Approximate values from a learned model for possibly hypothetical materials (not first-principles results).

Q: What does ML-DFT-r2SCAN give for a largely disordered Zr₃Pt gate on HfO₂ (remark: a learned potential made the glass)?
A: The unrelaxed work of separation is 3.9 J/m².

Task: estimate the ML-DFT-r2SCAN result for ZrSi3 on amorphous HfSiO4 (remark: a learned potential made the glass).
Answer: unrelaxed work of separation 1.0 J/m²

Q: What does ML-DFT-r2SCAN give for a LaTc gate on ZrO₂ (remark: a learned potential made the glass)?
A: The unrelaxed work of separation is 3.1 J/m².

Q: What does ML-DFT-r2SCAN give for a crystalline ZrC gate on ZrO₂, with 2 interfacial O atoms per nm² (remark: a learned potential made the glass)?
A: The unrelaxed work of separation is 4.1 J/m².

Task: estimate the ML-DFT-r2SCAN result for a crystalline Al₃Ta gate on HfO₂, with 2 interfacial O atoms per nm² (remark: a learned potential made the glass).
Answer: unrelaxed work of separation 2.5 J/m²

Q: What does ML-DFT-r2SCAN give for a W₃Ga gate on SiO₂ (remark: a learned potential made the glass)?
A: The unrelaxed work of separation is 0.6 J/m².

Task: estimate the ML-DFT-r2SCAN result for AuMn on amorphous Al2O3 (remark: a learned potential made the glass).
Answer: unrelaxed work of separation 0.7 J/m²

Task: estimate the ML-DFT-r2SCAN result for a NiCd gate on HfO₂ (remark: a learned potential made the glass).
Answer: unrelaxed work of separation 0.7 J/m²

Task: estimate the ML-DFT-r2SCAN result for a crystalline Fe₃Al gate on HfSiO₄ (remark: a learned potential made the glass).
Answer: unrelaxed work of separation 1.4 J/m²

Q: What does ML-DFT-r2SCAN give for a Pt₃Cu gate on SiO₂ (remark: a learned potential made the glass)?
A: The unrelaxed work of separation is 0.5 J/m².

Task: estimate the ML-DFT-r2SCAN result for Ta3Ir on amorphous ZrO2 (remark: a learned potential made the glass).
Answer: unrelaxed work of separation 3.7 J/m²

Task: estimate the ML-DFT-r2SCAN result for a crystalline Ti₃MoC₄ gate on Al₂O₃, with 7 interfacial O atoms per nm² (remark: a learned potential made the glass).
Answer: unrelaxed work of separation 1.9 J/m²

Task: estimate the ML-DFT-r2SCAN result for a Mo₃Al gate on HfSiO₄, with 4.5 interfacial O atoms per nm² (remark: a learned potential made the glass).
Answer: unrelaxed work of separation 1.6 J/m²

Task: estimate the ML-DFT-r2SCAN result for Ni3Be on amorphous Al2O3 with 7 O/nm² between them (remark: a learned potential made the glass).
Answer: unrelaxed work of separation 2.8 J/m²

Q: What does ML-DFT-r2SCAN give for a Lu₃Pt gate on ZrO₂ (remark: a learned potential made the glass)?
A: The unrelaxed work of separation is 4.4 J/m².

Q: What does ML-DFT-r2SCAN give for an Os₃Mg gate on Al₂O₃ (remark: a learned potential made the glass)?
A: The unrelaxed work of separation is 2.1 J/m².